Surrogate-model predictions

4H-SiC, Sc on Si's site next to interstitial H by surrogate HSE06 -> binding energy of the complex formed via Sc_Si(-1) + H_i(+1) → Sc_Si–H_i(0) 1.69 eV
β-Ga2O3, Nb_Ga substitutional defect and F occupying one O site on neighbouring sites by ML-estimated HSE06 -> binding energy with pair and constituents neutral 0.02 eV
polar orthorhombic HfO2 (Pca21), C_i-H_i pair by ML-estimated HSE06 -> Fermi-level-dependent binding energy at the conduction band's bottom 0.4 eV
WS2 (P63/mmc), tin migration by the interstitial mechanism, bulk 2H, charge 0 by surrogate HSE06 -> diffusion barrier 1.29 eV